Estimates, from a fitted model

Columns: ML-estimated enthalpy of formation from the elements [eV per atom]; ML-estimated average atomic volume [Å³]; ML-estimated melting point [kelvins]; ML-estimated Young's modulus [gigapascals]
Sr(SbF6)2 = -2.8 14.7 650 38
Fe0.097V0.873Sb2 = -0.16 21 1200 110
KTb6Ag3Se2S9 = -1.8 23 1600 79
MnSiC2 (Pna21) = -0.04 10.4 1800 260
GST-427 = -0.19 29 800 55
Y3BS6 = -1.9 21 1600 90
silver bifluoride = -1.4 12.5 510 17
Nd5Mg3 = -0.12 31 1000 44
Er2Sc2TaCrO10 = -3.5 11.7 2300 220
RbCoBr3 = -1.3 30 780 19
BaIn2Fe2Ag2O8 = -1.7 13.8 1500 110
Mn0.8Dy0.2Fe2 = -0.03 13.0 1600 200
Li2H2S0.92W0.08O5 = -1.8 10.6 690 37
NaSnTe2HS = -0.44 28 630 19
LiMg2 = -0.06 22 750 37
europium oxyfluoride = -3.8 13.8 2100 150
Mg(GaH4)2 = 0.00 13.7 330 19
MgSb2 = -0.27 30 830 40
LaH2BrO2 (Pnma) = -2.3 14.5 1000 62
La5C4 = -0.40 23 1600 61
Ga2Ho3 = -0.62 25 1500 90
Ni2(SSe4)3(H2Se)9 = -0.14 17.9 470 23
HfAl1.3Zn1.7 (Pm-3m) = -0.44 16.6 1500 180
SrFe2P2O8 = -2.5 12.5 1400 100
LaGa3 = -0.59 22 1400 100
Zr2BiTe5Cl25 = -1.1 30 520 17
Al3Au5 = -0.36 16.2 1100 100
sodium zirconate = -2.9 12.6 1900 130
SiTi2 = -0.72 15.6 2400 250
AlDyTe3 = -1.1 33 1300 39
CeAlNi4 = -0.52 14.2 1500 170
MgBi = -0.27 29 750 40